# Approximate values from a learned model for materials that may not exist (not first-principles results)

Task: estimate the ML-DFT-r2SCAN result for amorphous Sr69Ta31 oxide (remark: a learned potential made the glass).
Answer: static dielectric constant 13.9

Q: What does ML-DFT-r2SCAN give for amorphous MgO/La₂O₃-doped SiO₂ (20.7 mol% MgO and 3.6 mol% La₂O₃) (remark: a learned potential made the glass)?
A: The static dielectric constant is 6.21.